Estimates for ideal, clean interfaces

1. hexagonal ScB2(10-11) deposited on monoclinic BaBiO3(111): surrogate r2SCAN+rVV10 (remark: this method failed a lab check: work of separation) ideal work of separation 4.18 J/m2
2. Pbcn V2C(010) on P6/mmm BaAg5(0001): surrogate r2SCAN+rVV10 ideal work of separation 2.25 J/m2